Estimated by a model fitted to DFT

With ML-predicted DFT-HSE06, we obtain for Ba on the Hf site complexed with Be on the Hf site (Ba_{Hf}–Be_{Hf}) in monoclinic HfO2 [P2_1/c] a complex binding energy for Fermi level at the host's own trapped hole's level (energy released on pairing) of 1.25 eV.